Estimates from a network trained on simulations for real and hypothetical materials (not first-principles results)

monolayer MoSe2 on ZrSiS by ML-r2SCAN+rVV10 → unrelaxed W_sep 0.3 J/m2
palladium(111)/tantalum carbide (001) interface by ML-r2SCAN+rVV10 (remark: this method failed a lab check) → interfacial cleavage energy 3.3 J/m2
iridium(111)/Sr-terminated strontium hafnate (101) interface by ML-r2SCAN+rVV10 with HSE06 band edges → n-SBH 3.1 eV
Ta2BBi [P63/mmc] by ML-r2SCAN → shear modulus 77 GPa